A fitted model's guesses for possibly hypothetical materials (not calculations).

LaAu10Pt2 [Fmmm] was studied in ML-DFT (r2SCAN), where its C33 equals 183 GPa.
Within ML-DFT (r2SCAN), Sr4Y8Sc3Sb9 [Fmm2] is found to have an electrical resistivity times electron MFP of 46.3 ×10⁻¹⁶ Ω m².
Within ML-DFT (r2SCAN), Ga2CuTe4 [Pmm2] is found to have an imaginary part of the interband dielectric function at 1.5 eV of 2.73.
Dy2GeTe [Pm] was studied in ML-DFT (r2SCAN), where its absorption cross section per particle volume (C_abs/V) for a small sphere immersed in water, 700 to 1350 nm equals 5.77 μm²/μm³.